1. Li4Tl2Ge2PdO6 (P42, No. 77), vacant Li site: ML-DFT-HSE06 (remark: further charges may be stable) (0/-) thermodynamic transition level above the valence band edge 0.40 eV